| Formula | Symmetry | System | Functional | Surface energy σ [J/m2] |
|---|---|---|---|---|
| ordered In0.8Al0.2N | P2_1, No. 4 | (1 0 0) slab | ML-r²SCAN | 1.6 |